Machine-learning estimates, not calculations

| crystal | symmetry | case | method | defect-pair binding energy for I_O(+5) + Ti_Hf(0) → I_O–Ti_Hf(+5) [eV] |
|---|---|---|---|---|
| monoclinic HfO2 | P21/c | I on O's site next to Ti on Hf's site | ML-estimated HSE06 | 1.33 |